Rough figures, taken from calculations and perturbed at random

formula & system & method & remark & transition level above valence band (+5/+3) [eV] \\
\hline
monoclinic HfO2 & nearest-neighbor pair of a Ta_Hf substitution and S in place of one O atom & approximate HSE06 & S_O–Ta_Hf(+5) may not be converged; the host may rearrange around S_O–Ta_Hf(+5); a level of S_O–Ta_Hf may be missing & 1 \\